# Estimates from a network trained on simulations for real and hypothetical materials (not simulated directly)

MgBe₃Cd₆S₁₀ (P1, #1)
functional: ML-r2SCAN
high-frequency dielectric constant ε∞ (r2SCAN): 5.20

Y3CrSn2Se10 (P-1)
functional: ML-HSE06
electronic part of the relative permittivity (εel): 8.4

CuTiTaO5 (C2/m)
functional: ML-r2SCAN
high-frequency dielectric constant ε∞ (r2SCAN): 5.37

Eu₂DyTaO₆ (P2₁/c, #14)
functional: ML-HSE06
electronic part of the relative permittivity (εel): 4.57